Formula & Space group & Functional & Predicted band gap E$_g$ [eV] \\
\hline
CaN$_{13}$Re$_6$Sc$_3$ & Imm2 & ML-r²SCAN & 0.00 \\